Q: What does ML-DFT (PBEsol) give for Cu1 Ga1 P1 (P3m1)?
A: The ρ(300 K) is 13.9 μΩ cm.

Task: estimate the ML-hybrid DFT (HSE06) result for zinc-site lithium (Li_Zn) in Ba2 Sb2 Zn1 (Ibam) (remark: further charges may be stable).
Answer: ε(0/−1) − E_v 0.01 eV

Task: estimate the ML-DFT (r2SCAN) result for the (2 1 1) face of Ni6 Ru1 Zn1 (Fm-3m).
Answer: surface energy per unit area 2.39 J m-2

Task: estimate the ML model of a dielectric-dependent hybrid + spin-orbit coupling result for K0.5Ag0.5TaO3/NaTaO3 on SrTiO3(001) (remark: this method failed a lab check).
Answer: valence band offset (first layer relative to the second layer) 0.62 eV

Q: What does ML-DFT (r2SCAN) give for a Zn3Mo/ZrO2 gate stack (remark: a learned potential made the glass; this method failed a lab check)?
A: The metal gate effective work function is 3.91 eV.

Q: What does ML-DFT (r2SCAN) give for the (110) surface of SrMg3Cd12S16 (I-43m)?
A: The surface energy per unit area is 0.51 J m-2.

Task: estimate the ML-r2SCAN+rVV10 result for amorphous Sn26Sb18Se13S43 (remark: a learned potential made the glass).
Answer: ΔE_form -0.27 eV atom⁻¹

Task: estimate the ML-r2SCAN+rVV10 result for Bi12GeO20(100) (I23) grown on ZnAs(100) (Pbca) (remark: this method failed a lab check).
Answer: work of separation 0.69 J m-2

Q: What does an ML model of the study of a defect (r2SCAN, against HSE06's band edges, with one trapped carrier's self-interaction removed) give for germanium-site antimony (Sb_Ge) in chalcopyrite BeGeAs2 (remark: further charges may be stable)?
A: The E_f(defect) at E_F = (E_V + E_C)/2 for the most favorable chemical potentials is 0.95 eV.

Q: What does ML-DFT (r2SCAN) give for a neutral oxygen-site vacancy (V_O) in C3H7CdNO6 (Pna21) (O-rich)?
A: The formation enthalpy is 3.19 eV.

Task: estimate the ML-DFT (r2SCAN) result for nickel containing dissolved molybdenum at 750 kelvin.
Answer: ΔG_seg (bulk → GB) -0.28 eV

Task: estimate the ML-r2SCAN+rVV10 result for amorphous (ZrO2)0.63(HfO2)0.19(TiO2)0.1(SiO2)0.08 (remark: a learned potential made the glass).
Answer: ΔE_form -3.59 eV atom⁻¹